ML estimates (not simulated directly).

HfNb2O7 [No. 46]; ML-r2SCAN+rVV10; bulk modulus −V(∂P/∂V): 158 GPa
Ca2La2Ir [No. 123]; ML-r2SCAN meta-GGA; bulk modulus −V(∂P/∂V): 34 GPa
ScV2Ir4 [I4/mmm]; ML-r2SCAN meta-GGA; bulk modulus −V(∂P/∂V): 253 GPa
LaAg5 [No. 189]; ML-r2SCAN meta-GGA; bulk modulus −V(∂P/∂V): 80 GPa
cubic antiperovskite Sr3BiN; ML-r2SCAN meta-GGA; bulk modulus −V(∂P/∂V): 47 GPa
PtAuSb [Pmn21]; ML-r2SCAN meta-GGA; bulk modulus −V(∂P/∂V): 123 GPa
Y5SbSe4 [No. 12]; ML-r2SCAN+rVV10; bulk modulus −V(∂P/∂V): 79 GPa
AcSi6N8 [Imm2]; ML-r2SCAN meta-GGA; bulk modulus −V(∂P/∂V): 173 GPa
MgMnBiO6 [P42nm]; ML-r2SCAN+U; bulk modulus −V(∂P/∂V): 165 GPa
Ba10MnCuSe8 [P6mm]; ML-r2SCAN+rVV10; bulk modulus −V(∂P/∂V): 35 GPa
La6RhAg5 [No. 65]; ML-r2SCAN meta-GGA; bulk modulus −V(∂P/∂V): 57 GPa
Hf3F6LiO7As [No. 2]; ML-r2SCAN+rVV10; bulk modulus −V(∂P/∂V): 81 GPa
Au2VSb [P-1]; ML-r2SCAN meta-GGA; bulk modulus −V(∂P/∂V): 94 GPa
Nb5Mn3 [No. 229]; ML-r2SCAN meta-GGA; bulk modulus −V(∂P/∂V): 214 GPa
AlCo2Mo6W7 [Fm-3m]; ML-r2SCAN meta-GGA; bulk modulus −V(∂P/∂V): 275 GPa
V10Ga6C [No. 162]; ML-r2SCAN meta-GGA; bulk modulus −V(∂P/∂V): 157 GPa